Q: What does ML-RPBE give for the (210) surface of rubidium germanide (RbGe₂) (Pnma)?
A: The adsorption energy of O by RPBE is 0.1 eV.

Q: What does ML-r2SCAN give for potassium thulium zirconium selenide (KTmZrSe₄) (P2/c)?
A: The electronic permittivity by r2SCAN is 6.1.

Task: estimate the ML-r2SCAN result for Y₂C/GaAs(001).
Answer: interface energy -1.9 J/m²

Task: estimate the ML-r2SCAN+rVV10 with HSE06 band edges result for WO₃(001) covered by Al(001).
Answer: electron barrier 0.0 eV

Task: estimate the ML-r2SCAN result for the Ca-Ir-Rh-Sn compound Ca₂Ir₃RhSn₄ (P4₂/nnm).
Answer: plasma frequency 3.6 eV

Q: What does ML-HSE06 + spin-orbit coupling give for the junction between GaAs₀.₁₂₅P₀.₆₂₅Sb₀.₂₅ and In₀.₀₆₂₅Al₀.₆₂₅Ga₀.₃₁₂₅As, strained to GaAs (001) (remark: this method failed a lab check)?
A: The hole barrier from the first layer into the second is 0.4 eV.

Q: What does ML-HSE06 give for a Br vacancy defect in cesium platinum bromide (Cs₂PtBr₆) (Fm3̄m) (remark: further charges may be stable)?
A: The transition level above valence band (+1/0) is 0.8 eV.

Task: estimate the ML-HSE06 result for rubidium calcium lanthanum bromide (RbCaLaBr₆) (P3̄1c).
Answer: estimated band gap 5.8 eV

Q: What does ML-r2SCAN give for BaRaMgBr6 (Pm)?
A: The formation energy is -2.2 eV/atom.

Q: What does an ML model of a dielectric-dependent hybrid + spin-orbit coupling give for the junction between BiScO₃ and CaSnO₃, strained to SrGeO₃ (001) (remark: this method failed a lab check)?
A: The hole barrier from the first layer into the second is 1.8 eV.

Task: estimate the ML-r2SCAN result for the (010) surface of CdMg₃(NH₂)₂F₆ (Pmn2₁).
Answer: surface energy 0.5 J/m2

Task: estimate the ML-r2SCAN+rVV10 result for the Hf(101̄0)/GeSe(001) interface (remark: this method failed a lab check).
Answer: work of separation 2.9 J/m²

Q: What does ML-r2SCAN give for GdErGeAtI (P3̄m1)?
A: The mean lattice thermal conductivity with one isotope of each element at 300 K by the Boltzmann equation in r2SCAN is 3.0 W/(m K).

Q: What does ML-r2SCAN with HSE06 band edges give for F replacing O in Ruddlesden–Popper Ba₃Zr₂O₇ (remark: further charges may be stable)?
A: The transition level above valence band (+1/0) is 4.7 eV.

Task: estimate the ML-r2SCAN result for PdBi₂/Si(001), with F segregation.
Answer: interface energy -0.2 J/m²

Task: estimate the ML-r2SCAN+rVV10 result for the Zr-Sc-Al compound ZrSc₄Al (Cmcm).
Answer: shear modulus 40 GPa